Estimates, from a fitted model

ML-estimated band gap [electron-volts]
K2PbTeO6 2.3
NaBSBr2 3.9
GeBiTe3 0.15
LaV0.9As0.1O4 3.4
HfSe1.99S0.01 1.2
BeAl2P4Sn (I-42m) 2.0
Cs2MgSn3S8 2.6
Cu0.98Ba0.02TiO3 2.2
SrTi0.8Ir0.2O3 (P4mm) 1.8
RbCeZnS3 2.6
Sr2Ho(BO3)2Cl 5.6
Mg0.92Fe0.8Ga1.2O4 2.5
Ga0.02P0.01Se0.99Zn0.98 2.6
Li2MgGe 0.9
CuSnPSe 1.0
Al0.75Fe0.25LaO3 2.9
KH4C2S2N3 4.2
GaAs0.55P0.45 2.0
magnesium germanium arsenide 1.5
Ba0.99Sr0.01Mg2As2 1.5
Ca3Ga2P4 1.6
CsYS2 3.9
Rb4HgSe3 2.3
SbO2F 3.6
Rb2TeH4Cl2 4.2
Cd0.14Hg0.86Te 0.14
MnAsSe2.85S0.15 1.5
CsNbTe2O7 3.7
InAs0.2N0.8 0.53
Nd0.9Pr0.1RuO4 (Fm-3m) 0.61
NaTbSe2 3.0
TiPb0.1Sn1.9O4 1.6